These notes report only estimates from a machine-learned model of what the named methods would give, not calculations or measurements. Some random noise has been added.

For a system consisting of Ti (hcp) on Si(001) with N at an interstitial site at the interface (remark: an idealized interface), the estimated r2SCAN best-site segregation energy (interface minus semiconductor interior) is -2.55 eV.
According to estimated HSE06, the complex binding energy (sum of the two neutral formation energies minus that of the neutral pair) for the nearest-neighbour pair of Na occupying one Ge site and an interstitial Fe atom in Ge equals 2.20 eV.
Checked the estimated HSE06 neutral-state binding energy for vanadium at an interstitial site as a nearest neighbour of one As atom in place of a host F atom in fluorite CaF2 and got 5.3 eV.
Checked the estimated r2SCAN film-substrate work of separation (including relaxation, with the impurity remaining on the surface where it is more stable) for an overlayer of Fe(110) on Co-ended CoSi(111) (FeSi structure) with 1.1e15 atoms/cm² of N at the buried interface (remark: not checked against measurements) and got 2.25 J/m2.
According to estimated HSE06, the pairing energy (isolated neutral defects minus neutral pair, positive if bound) for a single Na interstitial next to one N atom in place of a host As atom in zinc-blende GaAs equals about 0.8 eV.
Evaluating the interface segregation energy (lowest-energy interface site minus semiconductor bulk site) for the amorphous Zn0.7Zr0.3O1.3/Si(001) interface with Li at an interstitial site (remark: an idealized interface; a learned potential made the glass) with estimated r2SCAN gives about -1.5 eV.
When the nearest-neighbour pair of Ti on the Ge sublattice and an extra O atom between lattice sites in Ge is treated with estimated HSE06, the neutral binding energy (referenced to the two isolated neutral defects, positive if pairing is favoured) is 1.81 eV.
What does estimated HSE06 give for the pairing energy (isolated neutral defects minus neutral pair, positive if bound) of the Pd-on-Ga substitution next to Si at a site normally held by N in GaN? 2.91 eV.
Our estimated r2SCAN+rVV10 estimate of the relaxed work of separation for the TiAl(101)-on-HfO2(111) (baddeleyite structure) interface carrying a sheet density of 8.2e14 Mn atoms per cm² (remark: this method failed a lab check: a work of adhesion's change between two substrates) is 1.9 J/m2.
For the relaxed interfacial work of separation for Pt(001) deposited over S at a coverage of 0.19 ML on Li-ended γ-LiAlO2-type LiAlO2(101) (remark: not checked against measurements), the estimated r2SCAN value is about 0.37 J/m².
Here the segregation energy per atom (most stable interface position minus a position inside the semiconductor) for the O_i defect at the Si(110) face beneath a layer of Mo3Si (remark: an idealized interface) is given by estimated r2SCAN as -0.9 eV.
Estimated r2SCAN puts the interface segregation energy (lowest-energy interface site minus semiconductor bulk site) for Zn at an interstitial site at the interface between Ru2Si and SiGe(110) (remark: an idealized interface) at -1.9 eV.
Entry for a complex of one B atom in place of a host Si atom and As on the Si sublattice at nearest-neighbour separation in SiGe: estimated HSE06 pair dissociation energy (energy needed to split the neutral pair into isolated neutral defects) = 1.76 eV.
The pairing energy (isolated neutral defects minus neutral pair, positive if bound) that estimated HSE06 assigns to one As atom in place of a host N atom adjacent to a single Ge atom replacing Ga in wurtzite GaN is 0.7 eV.
Estimated HSE06 | the Li interstitial held at the Be4V complex in Ge (Fd-3m) (remark: all defects neutral) | interstitial-to-cluster binding energy | about 1.58 eV
